Rough figures, taken from calculations and perturbed at random.

The table lists the approximate DFT (r2SCAN) binding energy for Hf_Si⁰ + F_i⁻ ⇌ (Hf_Si-F_i)⁻ (energy cost of separating the pair) for the F-Hf pair (F_i–Hf_Si) in α-quartz SiO2 (remark: Hf_Si–F_i can rearrange into a lower defect; F_i can rearrange into a lower defect) as about 1.1 eV.
The approximate hybrid DFT (HSE06) value of the binding energy for Fermi energy at the valence band edge (energy cost of separating the pair) for Ca on Al's site next to Si on Al's site in alpha-Al2O3 (R-3c) is about -0.36 eV.
Here the binding energy for N_O⁰ + Vac_Al⁰ ⇌ (N_O-Vac_Al)⁰ (energy cost of separating the pair) for the vacancy-N pair (Vac_Al–N_O) in alpha-Al2O3 (R-3c, no. 167) (remark: N_O–v_Al can rearrange into a lower defect; v_Al can rearrange into a lower defect) is given by approximate DFT (r2SCAN) as 3.29 eV.
Approximate hybrid DFT (HSE06) predicts the binding energy for F_O⁺ + Sr_La⁻ ⇌ (F_O-Sr_La)⁰ (energy cost of separating the pair) for F on O's site next to Sr on La's site in rhombohedral LaAlO3 (R-3c) to be about 0.30 eV.
Approximate PBE0 predicts the binding energy for Mg_Hf²⁻ + N_O⁻ ⇌ (Mg_Hf-N_O)³⁻ (energy cost of separating the pair) for Mg on Hf's site next to N on O's site in monoclinic HfO2 (P21/c) to be about -0.6 eV.
Modelling the Re-Cl pair (Re_W–Cl_S) in tungstenite (WS2) (P63/mmc, no. 194) (remark: the donor level of Re_W is probably too deep) with approximate DFT (r2SCAN), one finds that the binding energy for Cl_S⁺ + Re_W⁰ ⇌ (Cl_S-Re_W)⁺ (energy cost of separating the pair) is about 0.7 eV.
Next is the vacancy-N pair (Vac_Se–N_Se) in zinc blende ZnSe (F-43m, no. 216), where approximate DFT (r2SCAN) puts the binding energy for N_Se⁻ + Vac_Se⁰ ⇌ (N_Se-Vac_Se)⁻ (energy cost of separating the pair) at about 0.43 eV.
The approximate hybrid DFT (HSE06) prediction for the binding energy for S_O²⁺ + Si_Ga⁺ ⇌ (S_O-Si_Ga)³⁺ (energy cost of separating the pair) of the Si-S pair (Si_Ga–S_O) in monoclinic Ga2O3 is about -1.10 eV.
Checked the approximate DFT (r2SCAN) binding energy for Si_Zr⁰ + H_i⁻ ⇌ (Si_Zr-H_i)⁻ (energy cost of separating the pair) for the H-Si pair (H_i–Si_Zr) in monoclinic ZrO2 (P21/c, no. 14) and got 1.53 eV.
